Values estimated by a neural network for known or invented materials:

When Ag2MgF4 [I4/mmm] is calculated with ML-DFT-r2SCAN, the distance to the next conduction band is 3.8 eV.

We ran ML-r2SCAN+rVV10 on Be4N2HF [I-42m] and found that its distance to the next conduction band is 1.6 eV.

When Ca₄MgCdNiS₇ [R3m, rhombohedral] is calculated with ML-DFT-r2SCAN, the distance to the next conduction band is 0.1 eV.

When Ba₂TiTe₄ [P2₁/m, monoclinic] is calculated with ML-r2SCAN+rVV10, the distance to the next conduction band is 0.1 eV.